| crystal | space group | method | result |
|---|---|---|---|
| In0.125Al0.1875Ga0.6875Sb/InP heterostructure, (001) orientation, at the in-plane lattice constant of AlAs0.4375Sb0.5625 | - | ML-HSE06 + spin-orbit coupling | predicted band gap of InP 1.3 eV |
| Al2Be2Zn | I4/mmm | ML-r2SCAN | density of states at the Fermi level 0.24 per eV per atom |
| Zr3SnO8 | P1 | ML-r2SCAN shifted to the HSE06 gap | Abbe no. 39 |
| Mo2V4O13 | P1, #1 | ML-r2SCAN+U | hydrostatic bulk modulus 68 GPa |
| Ba4NaSb3O12 | Im-3m, #229 | ML-r2SCAN+rVV10 | density of states effective mass for electrons 0.4 mₑ |
| C8H9BrF3PO | P1, #1 | ML-r2SCAN+rVV10 | ratio of bulk to shear moduli (K/G) 2.4 |
| Li3SO3F3 | R3, #146 | ML-r2SCAN | Fröhlich polaron constant α of conduction electrons 4 |
| WPO4F | C2/c, #15 | ML-r2SCAN+U shifted to the HSE06 gap | threshold energy for direct absorption of 1 per micrometer 2.5 eV |
| SbAs12O2 | Cm, #8 | ML-r2SCAN | zero-point energy (ZPE) 34 meV/atom |
| ZnRbH3 | P2_1/c, #14 | ML-r2SCAN | constant-volume specific heat (Cv, 298 K) 0.50 J/(g K) |
| Pd3FeO4 | Fmmm, #69 | ML-r2SCAN+U | energy of the lowest non-ferromagnetic order relative to the ferromagnetic state -14 meV per magnetic atom |
| NiHSeF | Pmn2_1, #31 | ML-r2SCAN+rVV10 | crystal binding energy relative to isolated atoms 3.6 eV/atom |